The following values are all machine-learning estimates of the named functional's results, rather than calculations or measurements. Some random noise has been added.

When the LaIr2/Si(110) interface with substitutional Ge (remark: an idealized interface) is treated with estimated r2SCAN, the interfacial segregation energy (energy at the preferred interface site, taking the semiconductor interior as zero) is -0.2 eV.
Checked the estimated r2SCAN interface segregation energy (lowest-energy interface site minus semiconductor bulk site) for an interstitial Zn atom placed at the Li-on-Si(001) interface (remark: an idealized interface) and got about -2.22 eV.
For a single Cu interstitial at the boundary between SiGe(001) and a film of Re (remark: an idealized interface), the dopant segregation energy (positive if the dopant prefers the semiconductor interior to every interface site) at the estimated r2SCAN level of theory is -1.37 eV.
Within estimated r2SCAN, the bulk-to-interface segregation energy for an extra Ni atom between lattice sites at the interface of Mo3Ge (A15) on Si(111) (remark: an idealized interface) comes to about -1.6 eV.
Applied to substitutional As on the Ge site at the interface of Ge(001) with an overlayer of Sr (remark: an idealized interface), estimated r2SCAN gives the interfacial segregation energy (energy at the preferred interface site, taking the semiconductor interior as zero) as about -2.05 eV.
The estimated r2SCAN number for the best-site segregation energy of an interface between Cr3Ga (relaxed from COD 1524415) and Si(001) containing Al at an interstitial site (remark: an idealized interface) is about -2.5 eV.
In the estimated r2SCAN description of a substitutional P atom at the boundary between Si(001) and a film of Zr5Ge3 (remark: an idealized interface), the interface segregation energy is about -1.3 eV.
Note on the Pb (fcc)/Si(110) interface with Zn substituting for Si (remark: an idealized interface): interface segregation energy (referenced to the dopant inside the semiconductor, negative if the best interface site attracts it) with estimated r2SCAN is about -1.6 eV.
Based on estimated r2SCAN, the interface segregation energy (lowest-energy interface site minus semiconductor bulk site) for Sc on SiGe(001) with interstitial Ag at the interface (remark: an idealized interface) is estimated at about -1.89 eV.
Note that the estimated r2SCAN dopant segregation energy (best interface site relative to the semiconductor interior, negative if the interface is preferred) for La (fcc) on Si(111) with Se substituting for Si at the interface (remark: an idealized interface) is -1.39 eV.
